Machine-learning estimates, not calculations

Q: What does ML-predicted r2SCAN give for interstitial W diffusion in InP in F-43m (zinc-blende, charge 0)?
A: The hopping barrier for long-range diffusion is 1.15 eV.

Q: What does ML-HSE06 give for the H_i-Li_i pair in wurtzite GaN in P63mc?
A: The binding energy evaluated at the valence band's top is -0.23 eV.

Q: What does ML-predicted HSE06 give for the In_Sn-Mg_Sn complex in alpha-SnO?
A: The charge-neutral pair binding energy is 0.08 eV.

Q: What does surrogate r2SCAN give for mobile interstitial Fe [+3] in WSe2 (bulk 2H)?
A: The long-range migration barrier is 1.05 eV.

Q: What does ML-predicted HSE06 give for Ga on Zr's site next to interstitial O in baddeleyite (ZrO2) (remark: shallow levels aren't counted)?
A: The -1/-3 thermodynamic level below the CBM is 2.51 eV.

Q: What does surrogate HSE06 give for N on the O sublattice next to the Ni-on-Sn substitution in rutile SnO2 (remark: shallow levels aren't counted)?
A: The transition level above valence band (-1/-2) is 2.22 eV.

Q: What does surrogate HSE06 give for the nearest-neighbour configuration of Y substituting for Ge and the K interstitial in alpha-quartz GeO2 in P3121?
A: The complex binding energy, Y_Ge(0) + K_i(+1) → Y_Ge–K_i(+1) is 0.73 eV.

Task: estimate the ML-predicted HSE06 result for substitutional Hf on the B sublattice next to P at a B site in cubic BN.
Answer: binding energy with pair and constituents neutral 1.47 eV

Task: estimate the ML-HSE06 result for interstitial Co beside substitutional As on the C sublattice in 4H-SiC in P63mc (remark: shallow levels aren't counted).
Answer: E(+2/+1) − E_VBM 1.98 eV

Task: estimate the ML-estimated HSE06 result for a complex of a Be atom occupying an Al site and a F interstitial in α-Al2O3 (remark: shallow levels aren't counted).
Answer: (+2/+1) level measured from the valence band maximum 0.35 eV

Task: estimate the ML-estimated HSE06 result for B substituting for Ge in the first coordination shell of substitutional As on the Ge site in SiGe, ordered as zinc blende (the real alloy is random).
Answer: binding energy for all-neutral constituents 1.34 eV

Q: What does surrogate HSE06 give for an extra, interstitial carbon atom next to a copper interstitial in diamond cubic Si in Fd-3m?
A: The binding energy (positive if they attract) (between neutral defects) is 1.4 eV.

Q: What does ML-predicted HSE06 give for the Na_Ga substitutional defect as a nearest neighbour of one O atom in an interstitial position in β-Ga2O3?
A: The E_B (neutral) is 1.97 eV.

Q: What does ML-r2SCAN give for interstitial bromine diffusion in HfO2 in P21/c (monoclinic, charge +3)?
A: The long-range migration barrier is 2.4 eV.

Task: estimate the estimated HSE06 result for As on W's site next to interstitial O in bulk 2H-WS2 (remark: shallow levels aren't counted).
Answer: 0/-1 level below the conduction band minimum 1.28 eV

Task: estimate the ML-predicted r2SCAN result for S migration by the interstitial mechanism in C in Fd-3m (diamond-cubic, charge +2).
Answer: migration barrier 2.88 eV